Machine-learning estimates, not calculations

## Fm-3m Co(100) on P-1 HfZrO4(001) [baddeleyite (001)]
estimated r²SCAN+rVV10 results
remark: this method failed a lab check: work of separation
ideal work of separation (W_sep): 1.65 J/m2

## P4/mmm PdHg(110) on Ccce AuSn4(001)
estimated r²SCAN+rVV10 results
ideal work of separation (W_sep): 1.48 J/m2

## P6_3/mmc Tc(0001) on Fm-3m Li3Sb(110)
estimated r²SCAN+rVV10 results
remark: this method failed a lab check: work of separation
ideal work of separation (W_sep): 2.1 J/m2

## Pm-3m PrCd(111) on P4/mmm TiAl(110)
estimated r²SCAN+rVV10 results
ideal work of separation (W_sep): 2.1 J/m2

## Fm-3m Cu(111) on C2/c BiVO4(110)
estimated r²SCAN+rVV10 results
remark: this method failed a lab check: work of separation
ideal work of separation (W_sep): 0.86 J/m2

## P63mc BeO(10-10) on Fdd2 PdF4(010)
estimated r²SCAN+rVV10 results
ideal work of separation (W_sep): 0.87 J/m2

## R-3m KNdTe2(10-14) on P2_1/c LaTaO4(100)
estimated r²SCAN+rVV10 results
ideal work of separation (W_sep): 0.68 J/m2

## P6/mmm BaAg5(0001) on Pnma GeSe(100)
estimated r²SCAN+rVV10 results
remark: this method failed a lab check: work of separation
ideal work of separation (W_sep): 0.91 J/m2

## I4/mcm TiSb2(112) on Fm-3m BaO(100)
estimated r²SCAN+rVV10 results
remark: this method failed a lab check: work of separation
ideal work of separation (W_sep): 0.94 J/m2

## P6_3/mmc Zn(0001) on P6_3/mmc AuSn(10-10)
estimated r²SCAN+rVV10 results
ideal work of separation (W_sep): 1.12 J/m2

## Pm-3m MgAg(110) on Im-3m Ra(110)
estimated r²SCAN+rVV10 results
ideal work of separation (W_sep): 1.14 J/m2

## Pm-3m LiTl(110) on P6_3/mmc PdTe(10-10)
estimated r²SCAN+rVV10 results
ideal work of separation (W_sep): 1.21 J/m2

## P6_3/mmc ZrNi3(0001) on P6_3/mmc WS2(0001)
estimated r²SCAN+rVV10 results
remark: this method failed a lab check: work of separation
ideal work of separation (W_sep): 1.72 J/m2

## Ca(001) on a MgGa2O4(001) substrate
estimated r²SCAN+rVV10 results
remark: this method failed a lab check: a work of adhesion's change between two substrates
separation work: 1.3 J/m2

## Fm-3m Al(111) on P-3m1 Nd2O3(0001)
estimated r²SCAN+rVV10 results
remark: this method failed a lab check: work of separation
ideal work of separation (W_sep): 1.01 J/m2

## Pt(001) on a Sr-terminated SrHfO3(010) substrate
estimated r²SCAN+rVV10 results
remark: this method failed a lab check: a work of adhesion's change between two substrates
separation work: 1.5 J/m2